Surrogate-model predictions

estimated r2SCAN+rVV10 run on Immm Ti3B4(001) on R3m NiS(10-11) finished: work of separation per unit area = 3.39 J/m^2
estimated r2SCAN+rVV10 run on PdSe2(001)/CuAlTe2(001) interface finished: work of separation per unit area = 0.31 J/m^2
estimated r2SCAN+rVV10 run on I4/mmm In(001) on Pm-3n Mo3Ge(100) finished: work of separation per unit area = 2.71 J/m^2
estimated r2SCAN+rVV10 run on Imma BaAg2(011) on P21/c LaTaO4(001) (remark: this method failed a lab check: work of separation) finished: work of separation per unit area = 1.12 J/m^2
estimated r2SCAN+rVV10 run on RbLuSe2(10-14)/GdAlO3(001) interface finished: work of separation per unit area = 0.95 J/m^2
estimated r2SCAN+rVV10 run on Ta3B2(100)/Ni(110) interface finished: work of separation per unit area = 4.42 J/m^2
estimated r2SCAN+rVV10 run on 6H SiC(0001)B/Zn2SnO4(101) [spinel (111)] interface finished: work of separation per unit area = 2.92 J/m^2
estimated r2SCAN+rVV10 run on PbS(100)/ScNiBi(110) interface finished: work of separation per unit area = 1.35 J/m^2
estimated r2SCAN+rVV10 run on MoP(10-10)/PbZrO3(001) interface (remark: this method failed a lab check: work of separation) finished: work of separation per unit area = 1.06 J/m^2
estimated r2SCAN+rVV10 run on Cr3C(010)/V2AlC(0001) interface finished: work of separation per unit area = 6.19 J/m^2
estimated r2SCAN+rVV10 run on interface between Na(110) and WO3(001) (remark: this method failed a lab check: a work of adhesion's change between two substrates) finished: interface separation energy = 1.83 J/m^2
estimated r2SCAN+rVV10 run on Po(100)/Al2TiO5(011) interface (remark: this method failed a lab check: work of separation) finished: work of separation per unit area = 0.3 J/m^2